Calculated results with some random noise added

Within approximate HSE06, a Lu-on-Hf substitution complexed with a Ti-on-Hf substitution in monoclinic HfO2 is found to have an ε(+2/+1) − E_v of 0.09 eV.
Ge on Si's site next to interstitial Cu in diamond cubic Si (Fd-3m) was studied in approximate HSE06, where its ε(+1/0) − E_v equals 1.01 eV.
Within approximate HSE06, a C-on-O substitution complexed with a S-on-O substitution in β-Ga2O3 (remark: C_O–S_O(+4) may not be converged; the host may rearrange around C_O–S_O(+4)) is found to have an ε(+4/+2) − E_v of 1.52 eV.
Within approximate HSE06, a Si vacancy complexed with a H interstitial defect in 3C-CSi (remark: v_Si–H_i(+1) can rearrange into a lower defect; v_Si–H_i can rearrange into a lower defect) is found to have an ε(+1/0) − E_v of 0.21 eV.
A Ga-on-Hf substitution complexed with a Ti-on-Hf substitution in HfO4Zr (Pc, monoclinic) (ordered arrangement of the alloy atoms) was studied in approximate HSE06, where its ε(-2/-3) − E_v equals 5.32 eV.
Within approximate HSE06, an Al-on-Y substitution complexed with a F-on-O substitution in bixbyite O3Y2 is found to have an ε(+2/+1) − E_v of 0.56 eV.
Within approximate HSE06, a Nb-on-Zr substitution in monoclinic O2Zr is found to have an ε(0/-1) − E_v of 4.52 eV.
Within approximate HSE06, a Ga-on-Al substitution complexed with a N-on-O substitution in theta-Al2O3 is found to have an ε(+3/+1) − E_v of 0.19 eV.
Substitutional S in C (Fd-3m, cubic) was studied in approximate HSE06, where its ε(0/-1) − E_v equals 5.61 eV.
Within approximate HSE06, a nitrogen–silicon divacancy in sinoite (N2OSi2) (remark: v_N–v_Si(-2) can rearrange into a lower defect; v_N–v_Si(-3) can rearrange into a lower defect; v_N–v_Si(-3) may not be converged; v_N–v_Si can rearrange into a lower defect) is found to have an ε(-2/-3) − E_v of 3.65 eV.
Within approximate HSE06, a C-on-Si substitution complexed with a Ge-on-Si substitution in alpha-quartz O2Si (P3_221, trigonal) is found to have an ε(+1/0) − E_v of 0.73 eV.
A Ti-on-W substitution in 2H-Se2W (P6_3/mmc, hexagonal) was studied in approximate HSE06, where its ε(-1/-2) − E_v equals 0.17 eV.
A N-on-O substitution complexed with an O vacancy in alpha-quartz GeO2 was studied in approximate HSE06 (remark: N_O–v_O(+1) has rearranged away from the named sites; N_O–v_O(0) has rearranged away from the named sites), where its ε(+1/0) − E_v equals 3.59 eV.
Within approximate HSE06, In on Ga's site next to Si on As's site in zinc-blende GaAs (F-43m) (remark: In_Ga–Si_As(0) may not be converged) is found to have an ε(0/-1) − E_v of 0.45 eV.
A native N interstitial complexed with a native N interstitial in α-GaN was studied in approximate HSE06 (remark: at or just beyond a band edge in HSE06), where its ε(0/-1) − E_v equals 3.14 eV.
Within approximate HSE06, a Ga vacancy in zinc-blende GaP (F-43m, cubic) (remark: v_Ga can rearrange into a lower defect) is found to have an ε(-2/-3) − E_v of 1.16 eV.
A N vacancy complexed with a H interstitial defect in wurtzite AlN was studied in approximate HSE06, where its ε(-1/-2) − E_v equals 5.19 eV.
An In-on-Zn substitution complexed with a Zn vacancy in wurtzite OZn (P6_3mc, hexagonal) was studied in approximate HSE06, where its ε(0/-1) − E_v equals 1.09 eV.